Predictions of a model fitted to DFT for materials that may not exist.

A (001) slab of CaSc3Se4 (space group P4/mmm) was studied in ML-r2SCAN+rVV10, where its work function equals 2.48 eV.